Formula & Symmetry & Theory & Result \\
\hline
ZnHfNb$_{2}$O$_{8}$ & C2/c, no. 15 & ML-r2SCAN meta-GGA & optical dielectric constant 5.05 \\
BaGa2O4 & Pnma & ML-r2SCAN meta-GGA & optical dielectric constant 4.16 \\
AgCuIn$_{2}$Sn$_{2}$S$_{8}$ & Imm2, no. 44 & ML-r2SCAN meta-GGA & optical dielectric constant 8.2 \\
Mn$_{3}$B$_{14}$Sb$_{3}$Se$_{5}$S$_{9}$ & P3m1, no. 156 & ML-PBEsol+U & optical dielectric constant 8.4 \\
CoMnCrO4 & C2/m & ML-r2SCAN+U and HSE06 & optical dielectric constant 5.09 \\
La$_{3}$SbO$_{3}$ & C2, no. 5 & ML-r2SCAN meta-GGA & optical dielectric constant 8.2 \\
Zn$_{2}$TiO$_{4}$ & Fd$\bar{3}$m, no. 227 & ML-r2SCAN meta-GGA & optical dielectric constant 4.57 \\
BaNiTeO$_{6}$ & P312, no. 149 & ML-HSE06 hybrid DFT & optical dielectric constant 4.29 \\
Ag$_{2}$CuFeF$_{7}$ & C2/c, no. 15 & ML-HSE06 hybrid DFT & optical dielectric constant 2.75 \\
YSc$_{7}$W$_{4}$O$_{24}$ & P321, no. 150 & ML-r2SCAN meta-GGA & optical dielectric constant 4.97 \\
BaCaSbF & P4/nmm, no. 129 & ML-HSE06 hybrid DFT & optical dielectric constant 6.00 \\
Cu2TiO4 & P21/c & ML-HSE06 hybrid DFT & optical dielectric constant 5.22 \\
Bi$_{2}$CaTiO$_{6}$ & P2$_{1}$/c, no. 14 & ML-r2SCAN meta-GGA & r2SCAN electronic dielectric constant 6.08 \\
Th2Y2O7 & Fd-3m & ML-r2SCAN meta-GGA & r2SCAN electronic dielectric constant 4.19 \\
Ge$_{4}$Si$_{5}$O$_{18}$ & C2, no. 5 & ML-r2SCAN meta-GGA & optical dielectric constant 2.51 \\
CsMnF3 & P63/mmc & ML-HSE06 hybrid DFT & optical dielectric constant 2.36 \\
Al$_{2}$GaInO$_{6}$ & C2/c & ML-HSE06 hybrid DFT & optical dielectric constant 3.25 \\
V3P2O12 & P1 & ML-HSE06 hybrid DFT & optical dielectric constant 4.41 \\
C3S6Cl8 & P21212 & ML-HSE06, on the structure from r2SCAN+rVV10 & ion-clamped dielectric constant from the HSE06 hybrid functional 3.26 \\
C$_{13}$H$_{13}$NOS & P2$_{1}$, no. 4 & ML-r2SCAN and r2SCAN+rVV10 & optical dielectric constant 3.00 \\
Na$_{2}$HfZn$_{3}$O$_{6}$ & P31m, no. 157 & ML-r2SCAN meta-GGA & r2SCAN electronic dielectric constant 3.63 \\
Ba$_{2}$LuVO$_{6}$ & Fm$\bar{3}$m, no. 225 & ML-HSE06 hybrid DFT & optical dielectric constant 5.10 \\
Al$_{4}$Se$_{3}$ & Pnnm, no. 58 & ML-r2SCAN and r2SCAN+rVV10 & optical dielectric constant 10.5 \\
Gd$_{3}$Y$_{5}$O$_{12}$ & R$\bar{3}$, no. 148 & ML-HSE06 hybrid DFT & optical dielectric constant 3.59 \\
Mg$_{2}$Ge & Fm$\bar{3}$m, no. 225 & ML-r2SCAN meta-GGA & optical dielectric constant 13.3 \\
CdHf(PO4)2 & C2/m & ML-HSE06 hybrid DFT & optical dielectric constant 2.90 \\
LiAlSn$_{2}$Cl$_{12}$ & P$\bar{1}$, no. 2 & ML-r2SCAN meta-GGA & r2SCAN electronic dielectric constant 2.87 \\
FrRb2PdF5 & P4/mbm & ML-r2SCAN meta-GGA & optical dielectric constant 2.41 \\
NaPbAt3 & Imm2 & ML-HSE06 hybrid DFT & optical dielectric constant 6.14 \\
Cu$_{2}$ScO$_{4}$ & I4$_{1}$/a, no. 88 & ML-r2SCAN and HSE06 & optical dielectric constant 6.62 \\
K$_{8}$MgZnAs$_{4}$ & P$\bar{3}$m1, no. 164 & ML-r2SCAN meta-GGA & r2SCAN electronic dielectric constant 5.04 \\
LaBi$_{3}$V$_{4}$O$_{16}$ & C222, no. 21 & ML-HSE06, on the structure from r2SCANh & ion-clamped dielectric constant from the HSE06 hybrid functional 4.67 \\